Neural-network predictions

ZrGe2O6 (C2/c); ML-DFT (r2SCAN) (remark: without LO-TO splitting); highest zone-center phonon 949 cm-1
W6Ga7 (R-3m, rhombohedral); ML-DFT (r2SCAN) (remark: without LO-TO splitting); highest zone-center phonon 287 cm-1
TaRhTe5 (Cmcm, orthorhombic); ML-r²SCAN+rVV10 (remark: without LO-TO splitting); highest zone-center phonon 224 cm-1
ThAu2P2 (P-3m1, trigonal); ML-DFT (r2SCAN) (remark: without LO-TO splitting); highest zone-center phonon 313 cm-1